Machine-learning estimates, not calculations

4H SiC(0001)A/rhombohedral NaRhO2(0001) interface
functional: surrogate r²SCAN+rVV10
work of separation: 1.12 J/m²

Sr(111) bonded to ZrO2(001) (baddeleyite type)
functional: surrogate r²SCAN+rVV10
remark: this method failed a lab check: a work of adhesion's change between two substrates
work of separation: 1.41 J/m²

Ca(111) on CaF2(110) (fluorite structure)
functional: surrogate r²SCAN+rVV10
remark: this method failed a lab check: a work of adhesion's change between two substrates
work of separation: 0.63 J/m²

orthorhombic NiGe(001)/cubic Pd(110) interface
functional: surrogate r²SCAN+rVV10
work of separation: 4.01 J/m²